Neither calculated nor measured, every value below is a machine-learned model's estimate of what the named method would find. Some random noise has been added.

Here the binding energy for neutral pair from neutral constituents (positive means attraction) for the Sr–Hf complex (Sr_Si–Hf_Si) in elemental silicon-I is given by ML-hybrid DFT (HSE06) as 2.3 eV.
ML-hybrid DFT (HSE06) puts the Eb (neutral defects, > 0 is attractive) for a pair made of an Ag atom occupying a Si lattice site and Nb in an interstitial position in zinc-blende SiGe (compositionally ordered alloy) at about 1.8 eV.
For the Mo_Ge–Re_Ge center in diamond-cubic Ge (#227), we find the ML-hybrid DFT (HSE06) binding energy Eb for neutral pair from neutral constituents (> 0 is attractive) to be 1.4 eV.
Within ML-hybrid DFT (HSE06), the interstitial trapping energy (energy before capture minus energy after, neutral charge states throughout) for the S interstitial bound to the vacancy-dopant cluster Mg3V in germanium comes to 4.80 eV.
The ML-hybrid DFT (HSE06) number for the association energy (neutral pair from neutral constituents, energy released on pairing) of a nearest-neighbor Sr_Ge–Mnᵢ pair in Ge is 2.3 eV.
Based on ML-hybrid DFT (HSE06), the E$_{b}$ (> 0 is attractive) for neutral pair from neutral constituents for the $\mathrm{Ga_{Si}}$-$\mathrm{B_{Ge}}$ associate in zinc-blende Si$_{0.5}$Ge$_{0.5}$ (ordered mixed crystal) is estimated at 0.3 eV.
Using ML-hybrid DFT (HSE06), we find that the attachment energy (one extra neutral interstitial joining a neutral cluster, positive if bound) for interstitial H added to a vacancy decorated with two Te on adjacent substitutional sites in diamond cubic Si (Fd-3m) is about 2.4 eV.
The ML-hybrid DFT (HSE06) prediction for the interstitial-to-cluster binding energy of an interstitial Cu atom bound to a complex of one vacancy and three Ga on adjoining lattice sites in diamond cubic Si (Fd-3m) (remark: all defects neutral) is 2.30 eV.
The binding energy E$_b$ (neutral pair from neutral constituents, positive = bound) for Fe$_{Si}$-Sc$_{Si}$ in Si, according to ML-hybrid DFT (HSE06), is 1.9 eV.
As for the Cu–Al complex (Cu_Si–Alᵢ) in diamond cubic Si, the binding energy (positive if they attract) (between neutral defects) with ML-hybrid DFT (HSE06) comes out at 3.0 eV.
Q: What is the ML-hybrid DFT (HSE06) binding energy (positive if they attract) (between neutral defects) for Hf on Si's site next to interstitial Mn in zinc-blende SiGe (F-43m, an ordered alloy)? A: 1.1 eV.
The table lists the ML-hybrid DFT (HSE06) pairing energy for neutral pair from neutral constituents (positive = bound) for the complex formed by a substitutional Hf impurity and Nb at an interstitial site in silicon-I as 1.47 eV.
Modelling a vacant site bordered by one Al and two N in substitutional positions in diamond cubic Si with ML-hybrid DFT (HSE06), one finds that the total neutral-cluster binding energy is 6.2 eV.
In this work, the vacancy-dopant cluster binding energy (amount by which the neutral cluster lies below all its isolated neutral parts) for the vacancy-centred Ge2Sn2V cluster in diamond cubic Si (Fd-3m) at the ML-hybrid DFT (HSE06) level is 2.73 eV.
Q: What is the ML-hybrid DFT (HSE06) binding energy (positive if they attract) (between neutral defects) for Zr at the Ge position complexed with H at an interstitial site (Zr_Ge–H_i) in zinc blende Si0.5Ge0.5 (#216, ordered alloy phase)? A: 1.5 eV.
For Ge containing Ni at an interstitial site attached to a vacancy whose nearest neighbours include one Se, we find the ML-hybrid DFT (HSE06) neutral-interstitial binding energy to be 3.0 eV.
This section concerns a vacancy decorated with two Se on adjacent substitutional sites in silicon after capturing interstitial Mo, whose capture energy (drop in energy on adding one neutral interstitial to the neutral cluster) in ML-hybrid DFT (HSE06) is 2.4 eV.
